Machine-learning estimates, not calculations

[estimated hybrid DFT (HSE06)] 4H-SiC, As_Si–Be_C complex: binding energy (positive if they attract) (As_Si(+1) + Be_C(0) → As_Si–Be_C(+1)) = 1.19 eV
[ML-estimated hybrid DFT (HSE06)] wurtzite AlN in P63mc, B on Al's site next to Ta on Al's site: binding energy (positive if they attract) (B_Al(0) + Ta_Al(-1) → B_Al–Ta_Al(-1)) = 0.73 eV
[estimated hybrid DFT (HSE06)] monoclinic HfO2 in P21/c, v_O–N_i complex: binding energy (positive if they attract) (Fermi level at the conduction band's bottom) = 0.59 eV
[surrogate hybrid DFT (HSE06)] alpha-quartz SiO2 in P3221, Sn on Si's site next to a vacancy of O: binding energy (positive if they attract) (between neutral defects) = 1.89 eV
[surrogate hybrid DFT (HSE06)] theta-Al2O3, C_O–Ta_Al complex: binding energy (positive if they attract) (C_O(-1) + Ta_Al(+1) → C_O–Ta_Al(0)) = 2.85 eV
[ML-estimated hybrid DFT (HSE06)] Si, F interstitial adjacent to a vanadium interstitial: binding energy (positive if they attract) (F_i(-1) + vanadium_i(+1) → F_i–vanadium_i(0)) = 1.31 eV
[ML-hybrid DFT (HSE06)] HfZrO4 in Pc, K_Zr–Re_Zr complex, ordered alloy (remark: shallow levels aren't counted): transition level above valence band (0/-1) = 3.02 eV
[ML-DFT (r2SCAN)] BN in F-43m, Cl migration by the vacancy mechanism, zinc-blende, on N's site, paired with a vacancy of N, charge +1: migration barrier = 7.44 eV